Surrogate-model predictions

estimated HSE06 run on Si, complex of substitutional P and Cu at an interstitial site finished: E_bind for n-type limit, E_F = E_c (energy released on pairing) = 0.45 eV
ML-estimated HSE06 run on monoclinic InGaZnO₄ in P2/m, complex of a Ca dopant on a Zn site and an O interstitial, alloy in an ordered configuration finished: E_bind for (Ca_Zn–Oᵢ)[+1] from Ca_Zn[0] + Oᵢ[+1] (energy released on pairing) = 0.27 eV
estimated HSE06 run on 4H-SiC in P63mc, S on Si's site next to interstitial Co finished: E_bind for (S_Si–Coᵢ)[+2] from S_Si[+1] + Coᵢ[+1] (energy released on pairing) = 0.01 eV
ML-HSE06 run on theta-Al₂O₃, complex of a Mg dopant on an Al site and Cl at an interstitial site finished: E_bind for (Mg_Al–Clᵢ)[-1] from Mg_Al[-1] + Clᵢ[0] (energy released on pairing) = 0.49 eV
ML-estimated HSE06 run on monoclinic HfO₂, complex of a Cu dopant on a Hf site and an O-site vacancy finished: E_bind for E_F = E_v + E_g/2 (energy released on pairing) = 2.6 eV
ML-predicted HSE06 run on ZnSe, complex of an In dopant on a Zn site and a Re dopant on a Zn site finished: E_bind for neutral defects (energy released on pairing) = 0.56 eV
surrogate HSE06 run on wurtzite ZnO in P63mc, Li on Zn's site next to interstitial Mn finished: E_bind for (Li_Zn–Mnᵢ)[+3] from Li_Zn[-1] + Mnᵢ[+4] (energy released on pairing) = 2.98 eV
ML-predicted HSE06 run on zincblende BN, complex of a P dopant on a B site and a Ta dopant on a B site finished: E_bind for (P_B–Ta_B)[-1] from P_B[0] + Ta_B[-1] (energy released on pairing) = 1.91 eV
estimated HSE06 run on cubic In₂O₃, complex of Be at an interstitial site and Be at an interstitial site finished: E_bind for neutral defects (energy released on pairing) = -0.53 eV
ML-estimated HSE06 run on GaN, complex of a Hf dopant on a Ga site and a Sc dopant on a Ga site finished: E_bind for neutral defects (energy released on pairing) = 0.1 eV
ML-HSE06 run on cuprite (Cu₂O), complex of a Ga dopant on a Cu site and a Na dopant on a Cu site finished: E_bind for neutral defects (energy released on pairing) = 0.08 eV
ML-predicted HSE06 run on monoclinic ZrO₂, complex of an As dopant on a Zr site and a Te dopant on an O site finished: E_bind for (As_Zr–Te_O)[+7] from As_Zr[+1] + Te_O[+6] (energy released on pairing) = -0.07 eV
ML-HSE06 run on beta-Ga2O3 in C2/m, Y on Ga's site next to interstitial N finished: E_bind for E_F = E_v + E_g/2 (energy released on pairing) = 0.13 eV
estimated HSE06 run on cubic C in Fd3̄m, complex of substitutional Sn and Cu at an interstitial site finished: E_bind for (Sn_C–Cuᵢ)[0] from Sn_C[0] + Cuᵢ[0] (energy released on pairing) = 0.05 eV
ML-HSE06 run on CuAu-I ordered InGaAs2 in P-4m2, C on As's site next to Ge on Ga's site, an ordered alloy finished: E_bind for (C_As–Ge_Ga)[0] from C_As[-1] + Ge_Ga[+1] (energy released on pairing) = 0.37 eV
ML-estimated HSE06 run on C-type Sc₂O₃, complex of a Se dopant on an O site and Cl at an interstitial site finished: E_bind for neutral defects (energy released on pairing) = 0.39 eV
surrogate HSE06 run on 2H-WSe₂, complex of a Ga dopant on a W site and a Sc dopant on a W site finished: E_bind for (Ga_W–Sc_W)[0] from Ga_W[0] + Sc_W[0] (energy released on pairing) = 0.87 eV
ML-HSE06 run on 2H-MoS2 in P63/mmc, Al on Mo's site next to Ti on Mo's site finished: E_bind for (Al_Mo–Ti_Mo)[-2] from Al_Mo[-1] + Ti_Mo[-1] (energy released on pairing) = -0.04 eV
surrogate HSE06 run on hexagonal La₂O₃ in P3̄m1, complex of a Se dopant on an O site and a Zr dopant on a La site finished: E_bind for neutral defects (energy released on pairing) = 0.7 eV
ML-predicted HSE06 run on HfZrO4 in Pc, In on Hf's site next to Mg on Zr's site, an ordered alloy finished: E_bind for (In_Hf–Mg_Zr)[0] from In_Hf[-1] + Mg_Zr[+1] (energy released on pairing) = 0.86 eV
ML-estimated HSE06 run on ZnTe, complex of a Ge dopant on a Zn site and a Sc dopant on a Zn site finished: E_bind for neutral defects (energy released on pairing) = 0.19 eV
ML-predicted HSE06 run on InP, complex of a F dopant on a P site and an In-site vacancy finished: E_bind for E_F = E_v + E_g/2 (energy released on pairing) = 2.6 eV
ML-HSE06 run on low quartz (SiO₂), complex of a S dopant on an O site and a Sr dopant on a Si site finished: E_bind for p-type limit, E_F = E_v (energy released on pairing) = 4.45 eV
surrogate HSE06 run on tetragonal SnO, complex of an Al dopant on a Sn site and Mn at an interstitial site finished: E_bind for E_F = E_v + E_g/2 (energy released on pairing) = 1.22 eV
ML-predicted HSE06 run on rutile GeO₂, complex of a F dopant on an O site and Co at an interstitial site finished: E_bind for (F_O–Coᵢ)[+2] from F_O[+1] + Coᵢ[+1] (energy released on pairing) = -0.22 eV
ML-estimated HSE06 run on MgO, complex of a C dopant on a Mg site and a Sb dopant on a Mg site finished: E_bind for neutral defects (energy released on pairing) = 2.64 eV
ML-HSE06 run on zincblende BAs, complex of H at an interstitial site and Na at an interstitial site finished: E_bind for n-type limit, E_F = E_c (energy released on pairing) = 1.11 eV
ML-estimated HSE06 run on AlN, complex of a Ba dopant on an Al site and a Zr dopant on an Al site finished: E_bind for (Ba_Al–Zr_Al)[+1] from Ba_Al[0] + Zr_Al[+1] (energy released on pairing) = 0.35 eV
ML-predicted HSE06 run on Si2N2O in Cmc21, vacancy of N next to a vacancy of O finished: E_bind for (V_N–V_O)[-1] from V_N[-1] + V_O[0] (energy released on pairing) = 0.83 eV
estimated HSE06 run on α-BeO, complex of a F dopant on an O site and a Lu dopant on a Be site finished: E_bind for (F_O–Lu_Be)[-2] from F_O[-1] + Lu_Be[-1] (energy released on pairing) = 4.32 eV
estimated HSE06 run on HfSiO4 in I41/amd, Ag on Si's site next to Cd on Si's site finished: E_bind for neutral defects (energy released on pairing) = 0.72 eV